Machine-learning estimates, not calculations

tetragonal AuI(001) on top of cubic CdS(110) | ML-r2SCAN+rVV10 | work of separation 0.2 J/m²
tetragonal Ti5Si4(001) on top of cubic LaPd3(100) | ML-r2SCAN+rVV10 | work of separation 4.19 J/m²